Estimates, from a fitted model

# ML-estimated volume per atom [Å^3]; ML-estimated bulk modulus [GPa]; ML-estimated melting point T_m [K]; ML-estimated formation enthalpy [eV/atom]
Mg2Pd 18.45, 67, 1085, -0.51
AlO 12.22, 127, 1923, -2.8
NaYS$_{1.96}$Se$_{0.04}$ 22.6, 48.0, 1855, -2.1
CsGaH$_{4}$ 19.42, 9.2, 469, -0.25
Nd$_{3}$TlAl 28.9, 51, 1236, -0.45
LiAlO$_{4}$ 8.87, 106, 1127, -2.0
Li$_{2}$Zn$_{3}$N$_{6}$ 11.08, 76, 1004, -0.06
TaTl$_{2}$AgTe$_{4}$ 31.5, 20.4, 904, -0.30